| Compound | Symmetry | Functional | Result |
|---|---|---|---|
| dolomite-type MnSn(BO₃)₂ (10-14) | - | ML-DFT (r2SCAN) | ionization energy 5.89 eV |
| SrBr₂·H₂O | Pnma, no. 62 | ML-hybrid DFT (HSE06) | estimated band-gap energy 5.67 eV |